Machine-learning estimates, not calculations

According to ML-predicted r2SCAN+rVV10, HfMo2 (110) [Fd-3m] on a TaN (10-10) [P-6m2] substrate has a work of separation W_sep of 3.85 J/m².
According to ML-predicted r2SCAN+rVV10, Ag2SO4 (001) [Fddd] on a CaPtF6 (01-12) [R-3] substrate has a work of separation W_sep of 0.63 J/m².
At the ML-predicted r2SCAN+rVV10 level, HoTe (100) [Fm-3m] on an YGe (010) [Cmcm] substrate shows a work of separation W_sep of 1.18 J/m².
At the ML-predicted r2SCAN+rVV10 level, TaMoN (001) [P4/nmm] on a TlF3 (010) [Pnma] substrate (remark: this method failed a lab check: work of separation) shows a work of separation W_sep of 4.11 J/m².
At the ML-predicted r2SCAN+rVV10 level, Rh (110) [Fm-3m] on a Ta2GaC (0001) [P63/mmc] substrate shows a work of separation W_sep of 6.19 J/m².
At the ML-predicted r2SCAN+rVV10 level, Im-3m W(100) on P63/mmc Co(10-10) shows a work of separation W_sep of 4.62 J/m².
According to ML-predicted r2SCAN+rVV10, YCu5 (0001) [P6/mmm] on a NbAs (001) [I41md] substrate has a work of separation W_sep of 3.42 J/m².
At the ML-predicted r2SCAN+rVV10 level, Ba (110) deposited on NbSi2 (0001) (remark: this method has passed no lab check, and failed one on pairs that react) shows a work of separation W_sep of 1.91 J/m².
At the ML-predicted r2SCAN+rVV10 level, CaAg (001) [Cmcm] on an AgIn5Se8 (001) [P-42m] substrate (remark: this method failed a lab check: work of separation) shows a work of separation W_sep of 1.53 J/m².
According to ML-predicted r2SCAN+rVV10, TaSb2 (20-1) [C2/m] on a ZrGe2 (010) [Cmcm] substrate has a work of separation W_sep of 1.91 J/m².
At the ML-predicted r2SCAN+rVV10 level, Rh (111) deposited on TiB (101) (remark: this method has passed no lab check, and failed one on pairs that react) shows a work of separation W_sep of 4.75 J/m².
According to ML-predicted r2SCAN+rVV10, WTe2 (001) [Pmn21] on a SrNiF6 (11-20) [R-3m] substrate (remark: this method failed a lab check: work of separation) has a work of separation W_sep of 0.51 J/m².
At the ML-predicted r2SCAN+rVV10 level, Pm-3m LaAlO3(100) on Cmcm Gd3NbO7(010) shows a work of separation W_sep of 1.68 J/m².
According to ML-predicted r2SCAN+rVV10, Fd-3m HfW2(100) on Pm-3m ScAl3(100) has a work of separation W_sep of 4.11 J/m².
According to ML-predicted r2SCAN+rVV10, Re (0001) [P63/mmc] on an InSe (0001) [R3m] substrate (remark: this method failed a lab check: work of separation) has a work of separation W_sep of 1.01 J/m².
According to ML-predicted r2SCAN+rVV10, P4/nmm PbClF(001) on P42/nmc HfO2(001) has a work of separation W_sep of 0.32 J/m².
According to ML-predicted r2SCAN+rVV10, P63/mcm Sc5Ge3(10-11) on P63/mcm Hf5Ge3(10-11) has a work of separation W_sep of 3.25 J/m².
According to ML-predicted r2SCAN+rVV10, BaAu2O4 (112) [I41/a] on a ZrSe3 (001) [P21/m] substrate has a work of separation W_sep of 1.17 J/m².
According to ML-predicted r2SCAN+rVV10, Cs (110) [Im-3m] on a Cu2CdSiSe4 (010) [Pmn21] substrate (remark: this method failed a lab check: work of separation) has a work of separation W_sep of 0.62 J/m².
At the ML-predicted r2SCAN+rVV10 level, Li (110) [Im-3m] on a V3S (110) [I-42m] substrate shows a work of separation W_sep of 1.62 J/m².
According to ML-predicted r2SCAN+rVV10, P63/mmc Ta3AlC2(0001) on Pm-3m ZrRh3(110) has a work of separation W_sep of 5.76 J/m².
At the ML-predicted r2SCAN+rVV10 level, Fd-3m LaNi2(111) on R-3m Bi(01-15) shows a work of separation W_sep of 1.68 J/m².
According to ML-predicted r2SCAN+rVV10, Pt3Sn (111) deposited on PbF2 (110) (remark: this method failed a lab check: a work of adhesion's change between two substrates) has a work of separation W_sep of 0.62 J/m².
According to ML-predicted r2SCAN+rVV10, Pm-3n Mo3Ga(111) on F-43m NiMnSb(111) has a work of separation W_sep of 4.29 J/m².